Output of a DFT surrogate for real and hypothetical materials (not calculations)

- Cu₂PdSn in P4/mmm: ML-DFT-r2SCAN ε″ (interband, 1.5 eV) 11.0
- Yb₈Pd₃Pt₂₁ in P6₃/mmc: ML-DFT-r2SCAN vibrational Helmholtz energy A_vib at 100 K 12.2 meV/atom
- Ba₂AgIn₄Sn₃ in P4̄m2: ML-DFT-r2SCAN ε″ (interband, 3 eV) 14.5
- Sc₆TiO₁₁ in Cmc2₁: ML-PBE0, of the electrons alone, at long wavelengths refr. index 2.05